Calculated results with some random noise added

Ga2O3, Ti_Ga bound to a nearest-neighbour Ga vacancy in charge state -2, β-phase by approximate HSE06 → energy barrier for diffusion (excluding formation) (along [0 1 0]) 2.4 eV
cubic Y2O3, Al at a site normally held by Y directly beside interstitial O by approximate HSE06 → binding energy of the neutral pair 0.78 eV
α-Al2O3, complex of the Zn-on-Al substitution and a vacancy on the Al sublattice at nearest-neighbour separation by approximate HSE06 (remark: Zn_Al–v_Al(0) can rearrange into a lower defect; Zn_Al–v_Al can rearrange into a lower defect; v_Al can rearrange into a lower defect) → binding energy (positive if they attract) (between neutral defects) 0.59 eV
h-BN, nearest-neighbor pair of a V_N vacancy and oxygen on the nitrogen site by approximate HSE06 (remark: O_N–v_N(+1) has rearranged away from the named sites; O_N–v_N can rearrange into a lower defect) → transition level below conduction band (+2/+1) 3.48 eV
wurtzite GaN, Ca_Ga-Li_i complex by approximate HSE06 → binding energy at E_F = mid-gap 0.32 eV
HfSiO4 (space group I41/amd), F on interstitial sites, q = -1, zircon-type by approximate r2SCAN → migration energy (along [0 0 1]) 0.28 eV
beta-Si3N4, vacancy on the Si site beside substitutional O on the N sublattice by approximate HSE06 (remark: the host may rearrange around O_N–v_Si(+1); O_N–v_Si can rearrange into a lower defect; v_Si can rearrange into a lower defect) → binding energy when E_F lies at the valence band's top 1.52 eV
monoclinic HfO2, In-on-Hf substitution in the first coordination shell of the Al-on-Hf substitution by approximate HSE06 → binding energy for E_F pinned at the conduction band's bottom 0 eV
bulk 2H-MoS2, Nb-on-Mo substitution directly beside a vacant S site by approximate HSE06 → association energy for Nb_Mo(-1) + v_S(0) → Nb_Mo–v_S(-1) 0.57 eV
zinc-blende GaSb, interstitial vanadium diffusion, singly positive, unpaired electrons: 4 by approximate r2SCAN (remark: In r2SCAN, at the lowest form, a mostly filled level lies 0.12 eV above the host's conduction edge, so with that method's gap the defect may not hold this charge there) → migration barrier for 3D diffusion 0.47 eV
SiGe (space group F-43m), Li migration by the interstitial mechanism, ordered zinc-blende, charge +1 by approximate HSE06 → long-range migration barrier (in all three dimensions) 0.53 eV
zinc-blende GaP, interstitial Mn in the 0 charge state, unpaired electrons: 3 by approximate r2SCAN → kinetic barrier to long-range diffusion (in all three dimensions) 0.65 eV
zinc-blende ZnSe (space group F-43m), nearest-neighbour configuration of the V_Se defect and the Al_Zn substitutional defect by approximate HSE06 (remark: the host may rearrange around Al_Zn–v_Se(-1)) → binding energy (positive if they attract) (Al_Zn(+1) + v_Se(0) + 2 e⁻ → Al_Zn–v_Se(-1)) 0.9 eV
WSe2 (space group P63/mmc), C migration by the interstitial mechanism, bulk 2H, charge 0 by approximate r2SCAN → rate-limiting migration barrier (within the (0 0 1) plane) 1.69 eV
La2O3, K_i^+1, hexagonal by approximate HSE06 → migration energy (within the (0 0 1) plane) 0.86 eV
cassiterite (SnO2), nearest-neighbour configuration of an extra H atom between lattice sites and the N_O substitutional defect by approximate HSE06 → transition level above valence band (+2/+1) 0.74 eV
InGaZnO4 (space group P2/m), N on the O site paired with Sn at an In site, an ordered alloy by approximate HSE06 → binding energy (positive if they attract) (N_O(-1) + Sn_In(+1) → N_O–Sn_In(0)) 0.58 eV
Hf0.5Zr0.5O2 in hafnia's polar orthorhombic form, with Hf and Zr in alternate (001) planes, La on Hf's site next to La on Zr's site by approximate HSE06 → transition level above valence band (0/-2) 0.76 eV
3C-SiC (space group F-43m), Al_Si substitutional defect immediately neighbouring C on the Si sublattice by approximate HSE06 → binding energy for Al_Si(-1) + C_Si(0) → Al_Si–C_Si(-1) 0.38 eV
GaAs (space group F-43m), 0 state of Ar atom at an interstitial site, zinc-blende by approximate HSE06 → migration enthalpy (in all three dimensions) 0.77 eV
c-In2O3, N_O-F_i pair by approximate HSE06 (remark: N_O–F_i(+1) can rearrange into a lower defect; the host may rearrange around N_O–F_i(+1); N_O–F_i can rearrange into a lower defect; F_i can rearrange into a lower defect) → complex binding energy for total charge +1 1.07 eV
wurtzite ZnO (space group P63mc), N on O's site next to interstitial H by approximate HSE06 → defect-pair binding energy for N_O(-1) + H_i(+1) → N_O–H_i(0) 1.61 eV
silicon, interstitial Li immediately neighbouring a single Sn atom replacing Si by approximate HSE06 → binding energy (positive if they attract) (Fermi level at the conduction band's bottom) -0.19 eV
α-quartz SiO2, nearest-neighbour pair of a single Mg atom replacing Si and C substituting for O by approximate HSE06 → association energy for C_O(0) + Mg_Si(-2) → C_O–Mg_Si(-2) -0.73 eV